Properties predicted by machine learning for possibly hypothetical materials (not first-principles results).

MgPtF6 [R-3] was studied in ML-r2SCAN meta-GGA, where its electron effective mass m* equals 5 mₑ.
glassy B₀.₅₁Si₀.₃₇H₀.₁₂ (ρ = 2.425 g/cm³) was studied in ML-r2SCAN+rVV10 (remark: a learned potential made the glass), where its elastic modulus equals 176 GPa.
Within ML-r2SCAN+rVV10, monolayer HfS2 on Al(100) is found to have an unrelaxed W_sep of 0.4 J/m^2.
Within ML-HSE06+SOC, the Ga₀.₅₆₂₅Al₀.₄₃₇₅As/GaP₀.₀₆₂₅As₀.₉₃₇₅ interface, (001) orientation, at the in-plane lattice constant of GaAs (remark: this method failed a lab check) is found to have a barrier height for electrons going from Al₀.₄₃₇₅Ga₀.₅₆₂₅As to GaAs₀.₉₃₇₅P₀.₀₆₂₅ of -0.3 eV.
the (010) TiRbTe₂ surface [Cmc2₁, no. 36] was studied in ML-r2SCAN meta-GGA, where its specific surface energy equals 0.2 J/m^2.
A neutral tungsten vacancy in WTiO₄ [I4₁md, no. 109] (W-rich chemical potentials) was studied in ML-r2SCAN meta-GGA, where its formation enthalpy equals 1.6 eV.
Within ML-r2SCAN meta-GGA, Co₄Si₃ [R3̄, no. 148] is found to have a shear modulus of 110 GPa.
Within ML-r2SCAN+rVV10, glassy Ga₁₇Ge₄Te₇₉ (remark: a learned potential made the glass) is found to have an elastic modulus of 22 GPa.
SrCaPb2O6 [Pmc21] was studied in ML-r2SCAN+U and HSE06, where its electronic part of the relative permittivity (ε_el) equals 4.9.
SrCuGa [C2/m] was studied in ML-r2SCAN meta-GGA, where its predicted band gap E_g equals 0.0 eV.
Within ML-r2SCAN+rVV10 with HSE06 band edges, I41/amd Mo2N(101) on I41/amd SrCu2O2(100) (remark: this method failed a lab check) is found to have a Schottky barrier to the conduction band of 1.2 eV.
a Co₃Fe/amorphous SiO₂ stack was studied in ML-r2SCAN meta-GGA (remark: a learned potential made the glass; this method failed a lab check), where its effective metal work function equals 4.2 eV.
glassy ZnO-TiO₂-Al₂O₃ (33.5 mol% TiO₂ and 11.7 mol% Al₂O₃, balance ZnO) was studied in ML-r2SCAN+rVV10 (remark: a learned potential made the glass), where its elastic modulus equals 109 GPa.
Within ML-HSE06+SOC, the ZnTe₀.₆₂₅Se₀.₃₇₅/Ga₀.₆₈₇₅Al₀.₃₁₂₅As interface, (001) orientation, at the in-plane lattice constant of GaAs (remark: this method failed a lab check) is found to have a barrier height for holes going from ZnSe₀.₃₇₅Te₀.₆₂₅ to Al₀.₃₁₂₅Ga₀.₆₈₇₅As of 0.2 eV.
Within ML-r2SCAN+rVV10 with HSE06 band edges, N on Se's site in CoIn4As4Se [R3m] (in the growth that favours it most) (remark: further charges may be stable) is found to have a formation energy (E_F = E_g/2) of 2.3 eV.
Within ML-r2SCAN+U, V₅In₃O₁₂ [R3̄c, no. 167] is found to have a predicted band gap E_g of 0.9 eV.